Machine-learning estimates, not calculations

surrogate r²SCAN+rVV10 run on film of Ga (010) on CaF₂ (111) (remark: this method failed a lab check: a work of adhesion's change between two substrates) finished: work of separation = 0.3 J/m²
surrogate r²SCAN+rVV10 run on Fd-3m YIr2(111) on Fm-3m Pt(111) finished: work of separation = 4.6 J/m²